## SrBaMnGaO5 (C2)
ML-r2SCAN+U and HSE06 results
IR intensity of the most intense mode: 932 km/mol

## GeC (P3m1)
ML-r2SCAN meta-GGA results
IR intensity of the most intense mode: 481 km/mol